The numbers that follow are not calculations or measurements: all are machine-learned estimates of what the specified method would give. Some random noise has been added.

Within ML-estimated r2SCAN+rVV10, the relaxed adhesion energy (work per area to split the interface, minimized over which surface keeps the impurity) for ditungsten carbide (101) coated with zinc (0001), with 7.1 atoms of O per square nanometre at the boundary (remark: this method has passed no lab check, and failed one on pairs that react) comes to 1.0 J/m2.
Within the ML-estimated r2SCAN+rVV10 approximation, the interfacial work of separation for an overlayer of antimony (0001) on lanthanum oxyorthosilicate (100) with C at 7.6 atoms per nm² at the buried interface (remark: this method failed a lab check: a work of adhesion's change between two substrates) takes the value about 0.4 J/m2.
For an interface holding 5.0e14 atoms/cm² of Mn between nickel monoaluminide (110) and titanium carbide (110) (remark: not checked against measurements), the work of separation after relaxation at the ML-estimated r²SCAN level of theory is 2.8 J/m2.
For reference, the ML-estimated r²SCAN relaxed separation energy per unit area for the titanium nitride (001)/Mo-ended trimolybdenum silicide (110) stack with H impurities at 1.1e15 cm⁻² between the layers (remark: not checked against measurements) is about 1.1 J/m2.
Entry for silver (111) on molybdenum monoboride (110) with 12.5 S atoms per square nanometre between them (remark: not checked against measurements): ML-estimated r²SCAN interfacial work of separation = about 0.4 J/m2.
With the ML-estimated r2SCAN+rVV10 functional, the work of separation (relaxed, with the impurity staying on whichever surface gives the lower energy) for osmium (0001) in contact with molybdenum mononitride (10-10) across an interface containing Zr at 8.5 atoms per nm² (remark: this method has passed no lab check, and failed one on pairs that react) works out to 4.0 J/m2.
For reference, the ML-estimated r2SCAN+rVV10 film-substrate work of separation (including relaxation, with the impurity remaining on the surface where it is more stable) for a layer of tungsten (110) on a substrate of zinc oxide (10-10) with H at 7.0 atoms per nm² sandwiched between them (remark: this method failed a lab check: a work of adhesion's change between two substrates) is 1.8 J/m2.
The ML-estimated r²SCAN result for the work of separation after relaxation of the molybdenum (110)/Sr-ended strontium hafnate (010) interface after the addition of C at an areal density of 6.0 nm^-2 (remark: not checked against measurements) is 0.44 J/m2.
Density functional theory with ML-estimated r2SCAN+rVV10 puts the interfacial work of separation (both surfaces relaxed, impurity retained by the one that binds it more strongly) for titanium aluminide (101)/calcium zirconate (001) with N at an areal density of 13.0 nm^-2 between film and substrate (remark: this method failed a lab check: a work of adhesion's change between two substrates) at about 1.7 J/m2.
For the work of separation (relaxed separated slabs minus the joined interface, per unit area, with the impurity on its preferred side) for the gold (111)/Ti-ended Ti<sub>2</sub>SC (0001) stack with 6.5 F atoms per square nanometre between the layers (remark: this method has passed no lab check, and failed one on pairs that react), the ML-estimated r2SCAN+rVV10 value is 1.5 J/m2.
Note on an overlayer of nickel (001) on baddeleyite-type hafnium oxide (-111) with Mn at a coverage of 0.29 ML at the buried interface (remark: this method failed a lab check: a work of adhesion's change between two substrates): relaxed separation work (lower of the values for leaving the impurity on the film or on the substrate) with ML-estimated r2SCAN+rVV10 is 1.7 J/m2.
What does ML-estimated r²SCAN give for the interfacial work of separation of silver (111) on B-ended hafnium diboride (0001) with 11.8 H atoms per square nanometre where the two meet (remark: not checked against measurements)? 0.67 J/m2.
Based on ML-estimated r2SCAN+rVV10, the work of separation (relaxed separated slabs minus the joined interface, per unit area, with the impurity on its preferred side) for lanthanum oxide (0001) coated with bismuth (0001), with S at a dose of 4.2e14 cm^-2 at the boundary (remark: this method failed a lab check: a work of adhesion's change between two substrates) is estimated at 0.20 J/m2.
For the relaxed separation work of the interface between osmium (0001) and B-ended niobium diboride (0001) containing 6.9e14 atoms/cm² of Cl (remark: this method has passed no lab check, and failed one on pairs that react), ML-estimated r2SCAN+rVV10 yields 0.38 J/m2.
Property: work of adhesion (energy per area to part the interface into relaxed surfaces, leaving the impurity where the energy is lower); system: an interface holding O at a coverage of 1/2 ML between palladium (001) and strontium molybdate(IV) (110) (remark: not checked against measurements); ML-estimated r²SCAN value: about 0.47 J/m2.
With the ML-estimated r²SCAN functional, the relaxed separation energy per unit area for the interface between iridium (111) and α-silicon nitride-type silicon nitride (0001) containing 1.9e14 atoms/cm² of S (remark: not checked against measurements) works out to about 1.1 J/m2.
